These calculated values have been blurred a little, so none is exact

We ran approximate HSE06 on an extra, interstitial fluorine atom beside a Lu_Hf substitution in monoclinic HfO2 (remark: Lu_Hf–F_i can rearrange into a lower defect; F_i can rearrange into a lower defect) and found that its binding energy (positive if they attract) (Lu_Hf(-1) + F_i(-1) → Lu_Hf–F_i(-2)) is 0.07 eV.
When Zn-site Ni with an adjacent Zn vacancy, q = -2 in ZnS (zinc-blende, unpaired electrons: 2) is calculated with approximate HSE06, the migration enthalpy (in all three dimensions) is 1.03 eV.
We ran approximate HSE06 on a nearest-neighbor pair of nitrogen on the oxygen site and substitutional germanium on the yttrium sublattice in cubic Y2O3 (remark: some electrons of Ge_Y–N_O(-3) may be the host's own; some electrons of Ge_Y(-3) may be the host's own) and found that its pair binding energy for a Fermi level at the conduction band's bottom is -0.39 eV.
We ran approximate HSE06 on the 1NN complex of the P-on-Si substitution with the La_Hf substitutional defect in hafnon, HfSiO4 and found that its (0/-2) level measured from the valence band maximum is 6.52 eV.
When Ti on Mg's site next to a vacancy of O in B1 MgO is calculated with approximate HSE06, the binding energy associated with Ti_Mg(+2) + v_O(+1) → Ti_Mg–v_O(+3) is -0.73 eV.
We ran approximate HSE06 on Sr on the Zr sublattice directly beside one C atom in place of a host O atom in monoclinic ZrO2 and found that its binding energy of the 0 complex is 1.62 eV.
We ran approximate HSE06 on the Sc_Si substitutional defect as a nearest neighbour of a single B atom replacing C in 4H-SiC (remark: B_C–Sc_Si can rearrange into a lower defect) and found that its Fermi-level-dependent binding energy at mid-gap is -0.54 eV.
We ran approximate HSE06 on W at an In site in InGaZnO4 (P2/m) (an ordered alloy) and found that its +2/+1 level, VBM-referenced is 2.7 eV.
We ran approximate HSE06 on Hf replacing an Al atom beside C on the N site in wurtzite AlN and found that its depth of the +1/0 level below the CBM is 4.53 eV.
When an empty La lattice site next to one Mg atom in place of a host Al atom in rhombohedral LaAlO3 (R-3c) is calculated with approximate HSE06, the binding energy for Mg_Al(-1) + v_La(-2) → Mg_Al–v_La(-3) is -0.24 eV.
When the first-neighbour pair formed by C on the Al sublattice and Mg on the Al sublattice in alpha-Al2O3 is calculated with approximate HSE06, the neutral complex dissociation energy is 4 eV.
When the 1NN complex of P at a site normally held by Si with P substituting for Si in Si2N2O (Cmc21) is calculated with approximate HSE06 (remark: some electrons of P_Si–P_Si(-4) may be the host's own; P_Si–P_Si(-4) may not be converged), the transition level above valence band (-2/-4) is 6.14 eV.
We ran approximate HSE06 on a complex of substitutional Li on the Ga sublattice and Li in place of one Ga atom in α-GaN (remark: the host may rearrange around Li_Ga–Li_Ga(-1)) and found that its -1/-3 thermodynamic level (from VBM) is 1.33 eV.
When the Ta_Hf-V_Zr complex in HfZrO4 (Pc) (an ordered alloy) is calculated with approximate HSE06 (remark: some electrons of Ta_Hf–v_Zr(-7) may be the host's own; Ta_Hf–v_Zr(-7) may not be converged; Ta_Hf–v_Zr can rearrange into a lower defect; some electrons of Ta_Hf(-3) may be the host's own; v_Zr can rearrange into a lower defect), the binding energy (attraction positive) for Ta_Hf(-3) + v_Zr(-4) → Ta_Hf–v_Zr(-7) is -1.63 eV.
When Ar atom at an interstitial site, q = 0 in AlAs (zinc-blende) is calculated with approximate HSE06, the migration enthalpy (in all three dimensions) is 1.43 eV.
When K on interstitial sites in charge state +1 in InGaAs2 (ordered zinc-blende) is calculated with approximate r2SCAN, the migration energy (in all three dimensions) is 0.79 eV.
When As on interstitial sites carrying total charge -1 in orthorhombic YF3 is calculated with approximate r2SCAN, the diffusion barrier (in all three dimensions) is 0.91 eV.
We ran approximate HSE06 on interstitial Al atoms in the +3 charge state in SrTiO3 (I4/mcm) (tetragonal) and found that its migration enthalpy (in all three dimensions) is 0.43 eV.
We ran approximate HSE06 on the In vacancy in zinc-blende InP (remark: v_In(0) can rearrange into a lower defect; the host may rearrange around v_In(0); v_In can rearrange into a lower defect) and found that its energy of the 0/-1 transition above the valence band top is 0.7 eV.
When C on O's site next to a vacancy of O in bixbyite In2O3 is calculated with approximate HSE06 (remark: the host may rearrange around C_O–v_O(+4)), the binding energy associated with C_O(+2) + v_O(+2) → C_O–v_O(+4) is -0.12 eV.
When the +4 state of Hf atom at an interstitial site in ZnO (wurtzite) is calculated with approximate HSE06, the diffusion barrier (within the (0 0 1) plane) is 1.96 eV.
We ran approximate r2SCAN on Pd interstitial in charge state +2 in BN (F-43m) (zinc-blende, unpaired electrons: 2) (remark: If the spin changes on the way, to 0 unpaired electrons, the barrier in r2SCAN could be as low as 2.29 eV; In HSE06 the form with 0 unpaired electrons is 0.10 eV lower, and its own barrier is 2.36 eV) and found that its migration barrier (in all three dimensions) is 2.21 eV.
When the Cl_O-Li_Ga complex in β-Ga2O3 is calculated with approximate HSE06, the distance of the +1/0 level below the conduction band is 3.05 eV.
We ran approximate HSE06 on Hf on Si's site next to S on O's site in α-quartz SiO2 (remark: some electrons of Hf_Si–S_O(-2) may be the host's own; the host may rearrange around Hf_Si–S_O(-2)) and found that its transition level for 0/-2 relative to the VBM is 6.98 eV.
When a complex of Mg replacing a Si atom and substitutional Mg on the Si sublattice in β-Si3N4 (P63/m) is calculated with approximate HSE06 (remark: the host may rearrange around Mg_Si–Mg_Si(+1); a lower state of Mg_Si–Mg_Si(+1) may be missing), the binding energy at E_F = the valence band's top is 2.07 eV.
We ran approximate HSE06 on a single B atom replacing Si adjacent to Ga occupying one Si site in diamond cubic Si and found that its binding energy (positive if they attract) (B_Si(-1) + Ga_Si(-1) + 2 h⁺ → B_Si–Ga_Si(0)) is 0.5 eV.
We ran approximate HSE06 on the 1NN complex of one Cl atom in place of a host Te atom with substitutional Cl on the Te site in zinc-blende CdTe (remark: the host may rearrange around Cl_Te–Cl_Te(0)) and found that its +2/0 transition level relative to the CBM (downward) is 0.09 eV.
We ran approximate HSE06 on Ca vacancy in fluorite CaF2 (remark: the host may rearrange around v_Ca(+1); a lower state of v_Ca(+1) may be missing; the host may rearrange around v_Ca(0)) and found that its location of ε(+1/0) above the valence band edge is 0.87 eV.
We ran approximate HSE06 on Te substituting for Sb next to a missing Sb atom in cubic GaSb (remark: the host may rearrange around Te_Sb–v_Sb(+2); Te_Sb–v_Sb(0) can rearrange into a lower defect; the host may rearrange around Te_Sb–v_Sb(0); Te_Sb–v_Sb can rearrange into a lower defect) and found that its +2/0 level, VBM-referenced is 0.26 eV.
When a vacant As site beside In on the Ga site in zinc-blende GaAs is calculated with approximate HSE06 (remark: v_As can rearrange into a lower defect), the neutral binding energy is 0.41 eV.
We ran approximate HSE06 on the Na_Cu-Zn_Cu pair in cuprite Cu2O and found that its association energy for Na_Cu(0) + Zn_Cu(-1) → Na_Cu–Zn_Cu(-1) is 0.15 eV.
When As(Si) diffusing via V(Si) in TiSi2 (Fddd) (C54) is calculated with approximate r2SCAN, the diffusion barrier (along [3 -1 0]) is 1.06 eV.